Calculated results with some random noise added

| Formula | Symmetry | Case | Method | Remark | Result |
|---|---|---|---|---|---|
| monoclinic HfO2 | P21/c | nearest-neighbor pair of Ca on the Hf site and substitutional C on the O sublattice | approximate HSE06 | the host may rearrange around C_O–Ca_Hf(+1) | +1/0 charge-state transition energy above the VBM 3.78 eV |
| SiC | F-43m | migration of interstitial Ag, 3C, charge +1 | approximate r2SCAN | - | migration energy (in all three dimensions) 1.23 eV |